Properties predicted by machine learning for known or invented materials.

PdPtBi4 in P4/mmm, (114) surface by ML-r²SCAN+rVV10 => work function φ 4.23 eV